Rough figures, taken from calculations and perturbed at random

Within approximate HSE06 hybrid DFT, Al on Hf's site next to Ba on Hf's site in monoclinic HfO2 in P21/c (remark: the host may rearrange around Al_Hf–Ba_Hf(-1); the host may rearrange around Ba_Hf(0)) is found to have a binding energy (positive if they attract) (Al_Hf(-1) + Ba_Hf(0) → Al_Hf–Ba_Hf(-1)) of 2.21 eV.